C15H15PO4 (P-1) | ML-r2SCAN+rVV10 | hole effective mass mh*: 10.3 mₑ
HfSn deposited on CdS(0001) | ML-r2SCAN with HSE06 band edges (remark: this method failed a lab check) | ΦBn: -0.25 eV
amorphous AlSiTiOx (Al:Si:Ti = 53:41:6) | an ML model of a learned potential | density ρ: 2.56 g/cm^3
TiIrSi(11-21) (P-62m) | an ML model of the study of adsorption in HSE06+D4 (starting from r2SCAN's structures) | HSE06+D4 adsorption energy of hydrogen: -1.07 eV
As16Cd6Ge3Si2Sn3Sr2 (P-1), neodymium at the tin position | ML-HSE06 (remark: further charges may be stable; 4f levels left out) | (+/0) donor level above the valence band: 0.11 eV
Zr deposited on Ge(111) | ML-r²SCAN | interfacial energy σ: -2.09 J m-2
LiV2TeO6 (P1) | ML-r2SCAN+U | me*: 5.7 mₑ
Sm2CrFe5P3Ir6 (P-4m2) | ML-r²SCAN | formation energy: -0.61 eV per atom
amorphous SiAlTiOx (Si:Al:Ti = 57:35:8) | ML-r²SCAN (remark: a learned potential made the glass) | formation energy per atom: -2.98 eV per atom
Yb3InO6(10-14) (R-3) | ML-r²SCAN | surface energy γ: 1.27 J m-2
RuGa deposited on Si(111), with Cl segregated at the interface | ML-r2SCAN with HSE06 band edges (remark: this method failed a lab check) | ΦBn: 0.57 eV
CaZr0.5Sn0.5O3/SrSn0.25Ti0.75O3 on PrScO3(001) | an ML model of a dielectric-dependent hybrid+SOC (remark: this method failed a lab check) | conduction band offset Ec(second layer) − Ec(first layer): -2.16 eV
La3WO7 (P21/m), absolute temperature 300 K | ML-r²SCAN | isotopically pure lattice thermal conductivity: 2.38 W/m·K
LaNi4HWC (C2/m) | ML-r²SCAN | resistivity ρ at 300 K: 51 μΩ-cm
amorphous zinc indium germanium oxide (In/(Zn+In+Ge) = 0.1, Ge/(Zn+In+Ge) = 0.05) | ML-r2SCAN+rVV10 (remark: a learned potential made the glass) | density ρ: 5.65 g/cm^3
Sc12Cu5Al(010) (Immm) | ML-RPBE | RPBE adsorption energy of N: -3.10 eV
Mn9Fe3Si2Ge2 (P4/mmm) | ML-r²SCAN | formation energy: -0.17 eV per atom
Ca2Mn9Ir6Pd3(0001) (R-3m) | ML-r²SCAN | electron work function: 3.02 eV
FeTi4Sn3O16 (Cmmm) | ML-r2SCAN+U | hole effective mass mh*: 2.13 mₑ
Ca2WTeS8 (P2), neutral vacancy on the S sublattice (V_S), under sulfur-rich conditions | ML-r²SCAN | E_f: 0.35 eV
RbZnNpTe3 (Cmcm) | ML-r2SCAN+rVV10 | K0: 23.2 GPa
Mg3Mn2Si9As3P13 (P-1), As vacancy | ML-HSE06 (remark: further charges may be stable) | (0/−) acceptor level above the valence band: 0.81 eV
Ti6Ga2C (P4/mmm) | ML-r²SCAN | K0: 135 GPa
Th2Se5 (Pbcn), Br substituting for Se (Br_Se) | ML-r2SCAN with HSE06 band edges (remark: further charges may be stable) | (+/0) donor level above the valence band: 1.36 eV
WIr3 deposited on CdSe(10-10) | ML-r2SCAN with HSE06 band edges (remark: this method failed a lab check) | ΦBn: -0.15 eV
monolayer ZrS3/Pt3Sn(111) | ML-r2SCAN+rVV10 | rigid work of separation: 0.86 J m-2
β-Al0.5In0.25Ga1.25O3/β-Ga1.25Al0.75O3 heterojunction, (010) orientation, at the in-plane lattice constant of β-In0.25Ga1.75O3 | an ML model of a dielectric-dependent hybrid+SOC (remark: this method failed a lab check) | conduction band offset Ec(second layer) − Ec(first layer): 0.48 eV
ScNb2Pd (P4/mmm), (101) surface | an ML model of the study of adsorption in HSE06+D4 (starting from r2SCAN's structures) | HSE06+D4 adsorption energy of sulfur: -3.85 eV
Sc8Ti7As14 (C2/m) | ML-r²SCAN | modulus of rigidity: 68 GPa
amorphous Si0.089B0.678N0.233:H (10 at.% H, density 1.729 g/cm³) | ML-r2SCAN+rVV10 (remark: a learned potential made the glass) | elastic modulus: 117 GPa
amorphous tellurium germanium titanium oxide (Te0.5Ge0.31Ti0.19O2) | ML-r2SCAN+rVV10 (remark: a learned potential made the glass) | elastic modulus: 56 GPa
Mg3In (I4/mmm) | ML-r²SCAN | predicted VBM–CBM gap: 0.00 eV